ML estimates (not first-principles results):

[ML-RPBE] Cr4SiAl3 (space group Im-3m), (110) slab: DFT-RPBE adsorption energy E_ads of H = -0.3 eV
[ML-RPBE] T2-phase Nb5GeB2, (321) slab: DFT-RPBE adsorption energy E_ads of H = -1.1 eV
[ML-RPBE] Cr6ErGe6 (space group Amm2), (001) slab: DFT-RPBE adsorption energy E_ads of O = -1.3 eV
[an ML model of the study of adsorption in HSE06+D4 (starting from r²SCAN's structures)] Ba2VReO8 (space group I-4), (114) surface: HSE06+D4 adsorption energy of hydrogen = -0.4 eV
[an ML model of the study of adsorption in HSE06 (starting from r²SCAN+rVV10's structures)] RuSi (space group P213), (100) surface: HSE06 ΔE_ads(O) = 0.0 eV
[ML-RPBE] scandium(III) molybdate (space group Pbcn), (010) slab: DFT-RPBE adsorption energy E_ads of O = 3.2 eV
[an ML model of the study of adsorption in HSE06 (starting from r²SCAN's structures)] Cu2HfSn (space group Fm-3m), (110) surface: energy of adsorption of CO from the Heyd–Scuseria–Ernzerhof (HSE06) functional = -1.9 eV
[an ML model of the study of adsorption in HSE06 (starting from r²SCAN+rVV10's structures)] Ti2Al2C3 (space group C2/m), (101) slab: HSE06 ΔE_ads(O) = -1.8 eV
[ML-BEEF-vdW, on RPBE's structures] Al2Y4N (space group I4/mmm), (116) slab: energy of adsorption Ead of hydrogen at the BEEF-vdW level = -0.9 eV
[an ML model of the study of adsorption in HSE06+D4 (starting from r²SCAN's structures)] Zn2Ba3Si3Ge2O15 (space group P2/c), (11-1) slab: HSE06-D4 adsorption energy of OH = 1.5 eV
[an ML model of the study of adsorption in HSE06 (starting from r²SCAN's structures)] AuPt5 (space group P4/mmm), (100) slab: energy of adsorption of HCOO from the Heyd–Scuseria–Ernzerhof (HSE06) functional = -0.8 eV
[an ML model of the study of adsorption in HSE06 (starting from r²SCAN's structures)] PdCoAl6Sr2 (space group Pm), (101) slab: energy of adsorption of COOH from the Heyd–Scuseria–Ernzerhof (HSE06) functional = -2.0 eV
[ML-RPBE] Ga7Co8Ge5 (space group P1), (11-1) slab: DFT-RPBE adsorption energy E_ads of H = -0.3 eV
[an ML model of the study of adsorption in HSE06+D4 (starting from r²SCAN's structures)] Ga5Co2Sr (space group Immm), (103) slab: HSE06+D4 adsorption energy of hydrogen = -0.7 eV
[ML-RPBE] Bi6Np9Te5 (space group Pm-3n), (110) slab: DFT-RPBE adsorption energy E_ads of N = -1.0 eV
[ML-r²SCAN] NiRb2O2 (space group I4/mmm), (110) slab: ΔE_F* (r2SCAN) = 0.0 eV
[ML-r²SCAN] PdCo2Te3 (space group P2_1/m), (10-1) slab: ΔE_O* (r2SCAN) = 1.8 eV
[ML-r²SCAN] Ga2NiCo (space group P4/mmm), (113) slab: ΔE_H* (r2SCAN) = -0.3 eV
[ML-BEEF-vdW, on RPBE's structures] HfCr3Ge2 (space group P63/mmc), (10-10) surface: CO adsorption energy (BEEF-vdW) = -1.8 eV
[an ML model of the study of adsorption in HSE06+D4 (starting from r²SCAN's structures)] SrCuScTe3 (space group Pnma), (230) surface: HSE06-D4 adsorption energy of OH = -0.2 eV
[ML-RPBE] HfIrH3 (space group Cmcm), (010) surface: DFT-RPBE adsorption energy E_ads of C = 3.4 eV
[ML-RPBE] La9Ni3Sr4 (space group P321), (01-12) slab: DFT-RPBE adsorption energy E_ads of H = -0.8 eV
[ML-RPBE] Au2Ru2V3 (space group I4/mmm), (114) slab: DFT-RPBE adsorption energy E_ads of H = -0.6 eV
[ML-r²SCAN] Mo2SnY4N5 (space group C2/m), (111) slab: ΔE_O* (r2SCAN) = -2.1 eV